* tetragonal CsTcF$_8$ (space group P4/nmm, tetragonal): ML-r²SCAN formation energy -2.25 eV/atom
* orthorhombic AgCuHgI$_4$ (space group P222, orthorhombic): ML-r²SCAN+rVV10 formation energy -0.25 eV/atom
* orthorhombic Co$_4$GaAl$_3$ (space group Pmmm, orthorhombic): ML-r²SCAN formation energy -0.44 eV/atom
* rhombohedral K$_3$MgIn$_3$Br$_8$ (space group R-3m, rhombohedral): ML-r²SCAN+rVV10 formation energy -1.41 eV/atom
* hexagonal Rb$_6$Sc$_6$P$_2$Se$_7$ (space group P-6, hexagonal): ML-r²SCAN+rVV10 formation energy -1.56 eV/atom
* Au3MgRh8 (space group R3m): ML-r²SCAN formation energy -0.03 eV/atom
* triclinic Sr$_4$Ag$_4$Hg$_8$SeS$_{15}$ (space group P1, triclinic): ML-r²SCAN+rVV10 formation energy -0.72 eV/atom
* tetragonal HfNb$_3$V$_8$C$_3$N$_9$ (space group I4/mmm, tetragonal): ML-GGA-PBEsol formation energy -1.13 eV/atom